Calculated results with some random noise added

[approximate HSE06 hybrid DFT] diamond cubic Si in Fd-3m, interstitial C next to interstitial C: binding energy (positive if they attract) (C_i(0) + C_i(0) → C_i–C_i(0)) = 2.81 eV